Surrogate-model predictions

crystal  functional  remark  work per unit area to separate the interface into two free surfaces [J/m²]
Pm-3m HoHg(110) on P63/mmc AuSn(10-11)  ML-r2SCAN+rVV10  -  2.11
P63/mmc Be(0001) on R-3m NaInSe2(10-14)  ML-r2SCAN+rVV10  this method failed a lab check: work of separation  0.52